- Ba2BN2F [R-3m]: ML-r2SCAN meta-GGA mean longitudinal polar phonon 38.0 meV
- LiSrSbS3 [P21/c]: ML-r²SCAN+rVV10 and r²SCAN mean longitudinal polar phonon 30.9 meV
- Cs$_3$NbS$_4$ [I$\bar{4}$3m, no. 217]: ML-r²SCAN+rVV10 and r²SCAN mean longitudinal polar phonon 18.0 meV
- BiKTe$_2$ [P2$_1$/c, no. 14]: ML-r²SCAN+rVV10 and r²SCAN mean longitudinal polar phonon 14.3 meV
- YSbSe3 [P21/m]: ML-r²SCAN+rVV10 and r²SCAN mean longitudinal polar phonon 22.8 meV
- AlCs$_2$GaTe$_4$ [I$\bar{4}$2m, no. 121]: ML-r²SCAN+rVV10 and r²SCAN mean longitudinal polar phonon 19.3 meV
- La$_2$Ni$_2$O$_5$ [P4$_2$/m, no. 84]: ML-r2SCAN meta-GGA mean longitudinal polar phonon 51.4 meV
- O$_2$SeSr$_2$TeZn$_2$ [P3m1, no. 156]: ML-r2SCAN meta-GGA mean longitudinal polar phonon 34.9 meV